formula; symmetry; case; method; remark; result
GaN(101̄0) (P6₃mc) covered by Au(100) (Fm3̄m); -; -; ML-r²SCAN+rVV10 with HSE06 band edges; this method failed a lab check; electron barrier 1.53 eV
Pt; Fm3̄m; ruthenium dissolved at low concentration; ML-r²SCAN; -; heat of solution from its element -0.08 eV